Provenance: each value below was estimated by a machine-learned model emulating the named method, and none was calculated or measured. Some random noise has been added.

We consider a single Nb adatom directly beside substitutional Zr on the Mo site in monolayer MoS2, for which the surrogate HSE06 neutral-state binding energy is 2.1 eV.
For the solute segregation energy (energy with the dopant at its preferred interface site less that with it in the semiconductor) for N at an interstitial site where amorphous Nb0.9Ti0.1O2.45 meets SiGe(001) (remark: an idealized interface; a learned potential made the glass), the surrogate r2SCAN value is about -1.75 eV.
The surrogate r2SCAN number for the interface segregation energy (lowest-energy interface site minus semiconductor bulk site) of substitutional In on the Si site at the Si(110) face beneath a layer of GdSi2 (remark: an idealized interface) is -1.5 eV.
Our surrogate HSE06 estimate of the pair binding strength (energy by which the neutral pair lies below its separate neutral constituents) for the nearest-neighbour pair of one Au atom in an interstitial position and Cl occupying one O site in MgO is about 2.4 eV.
The value we adopt for the surrogate r2SCAN dopant segregation energy (best interface site relative to the semiconductor interior, negative if the interface is preferred) of C on the Si sublattice at the boundary between Si(110) and a film of Hf5Ge3 (remark: an idealized interface) is about -2.2 eV.
We report the surrogate r2SCAN+rVV10 work of adhesion (energy per area to part the interface into relaxed surfaces, leaving the impurity where the energy is lower) for the interface between Co(0001) and N-ended MoN(11-20) (δ-MoN structure) containing O at a coverage of 0.43 ML (remark: this method has passed no lab check, and failed one on pairs that react) as about 0.9 J/m2.
The surrogate HSE06 result for the pair binding strength (energy by which the neutral pair lies below its separate neutral constituents) of a vacancy on the Se sublattice as a nearest neighbour of the C-on-Se substitution in monolayer WSe2 is 1.54 eV.
Here the stepwise interstitial binding energy for a vacancy with one Bi on neighbouring lattice sites in Si with an interstitial C atom attached (remark: all defects neutral) is given by surrogate HSE06 as 4.5 eV.
Estimated interstitial-to-cluster binding energy for the defect in Si made by adding B at an interstitial site to the vacancy-dopant cluster BeV (remark: all defects neutral) (surrogate HSE06): 6.0 eV.
We consider PtSn on Si(110) with the Co interstitial at the interface (remark: an idealized interface), for which the surrogate r2SCAN minimum segregation energy (interface minus semiconductor interior, at the most favourable site) is -2.14 eV.
At the surrogate HSE06 level, the pairwise binding energy for a single In atom replacing Si with Re substituting for Si as its nearest neighbour in Si (remark: all defects neutral) is about 0.0 eV.
For the nearest-neighbour pair of substitutional Sc on the In site and the W-on-In substitution in bixbyite In2O3, the surrogate HSE06 neutral-state binding energy is 0.16 eV.
Density functional theory with surrogate r2SCAN puts the segregation energy for the Ga_Si substitutional defect at the plane of contact between amorphous La0.8Si0.2O1.6 and Si(001) (remark: an idealized interface; a learned potential made the glass) at 0.0 eV.
For the incremental interstitial binding energy of the Be3V complex in Si after capturing one Ni atom in an interstitial position (remark: all defects neutral), surrogate HSE06 yields 1.8 eV.
If you need the binding energy (energy released when two neutral defects form a neutral pair) for the nearest-neighbour configuration of Al at an interstitial site and Cu on the Zn sublattice in wurtzite ZnO, surrogate HSE06 gives 3.6 eV.
